Estimates for ideal, clean interfaces

* R-3 Pd20Te7(01-12) on Fm-3m Co2FeAl(100): surrogate r²SCAN+rVV10 work of separation 3.2 J/m²
* PdSb$_2$ (100) (Pa-3)/Pt$_5$Se$_4$ (001) (P2$_1$/c) interface: surrogate r²SCAN+rVV10 work of separation 1 J/m²
* Hf$_5$Ge$_3$ (10-10) (P6$_3$/mcm)/ZrB$_2$ (10-11) (P6/mmm) interface: surrogate r²SCAN+rVV10 work of separation 4.2 J/m²
* LaB$_6$ (111) (Pm-3m)/K$_2$Te (111) (Fm-3m) interface: surrogate r²SCAN+rVV10 (remark: this method failed a lab check: work of separation) work of separation 0.8 J/m²
* Pm-3m NdZn(111) on P42/ncm AuI(001): surrogate r²SCAN+rVV10 (remark: this method failed a lab check: work of separation) work of separation 1.8 J/m²
* Zn(0001) on Si-ended Mo3Si(110) (A15 structure): surrogate r²SCAN+rVV10 (remark: this method has passed no lab check, and failed one on pairs that react) work of separation 1.9 J/m²
* MgPd (100) (Pm-3m)/TiSi$_2$ (001) (Fddd) interface: surrogate r²SCAN+rVV10 work of separation 3.3 J/m²
* ThO$_2$ (110) (Fm-3m)/LaGaO$_3$ (001) (Pnma) interface: surrogate r²SCAN+rVV10 work of separation 1.5 J/m²
* Ga$_2$Se$_3$ (010) (Cc)/BiAlO$_3$ (11-20) (R3c) interface: surrogate r²SCAN+rVV10 work of separation 1.2 J/m²
* Fm-3m K2S(110) on P63/mmc LaSeF(0001): surrogate r²SCAN+rVV10 work of separation 0.9 J/m²
* Pa (110) (I4/mmm)/SrSn (001) (Cmcm) interface: surrogate r²SCAN+rVV10 work of separation 1.8 J/m²
* PrMg$_2$ (100) (Fd-3m)/In (101) (I4/mmm) interface: surrogate r²SCAN+rVV10 work of separation 1.9 J/m²
* YB$_{12}$ (110) (Fm-3m)/AlN (11-20) (P6$_3$mc) interface: surrogate r²SCAN+rVV10 (remark: this method failed a lab check: work of separation) work of separation 3.1 J/m²
* P-4m2 HgCdTe2(112) [zincblende (110)] on F-43m ScPtSb(110): surrogate r²SCAN+rVV10 work of separation 1.5 J/m²
* CdGeAs$_2$ (110) (I-42d)/CuInSe$_2$ (110) (I-42d) interface: surrogate r²SCAN+rVV10 work of separation 1.2 J/m²
* Pt$_2$Si (101) (I4/mmm)/MnIr (112) (P4/mmm) interface: surrogate r²SCAN+rVV10 work of separation 3.5 J/m²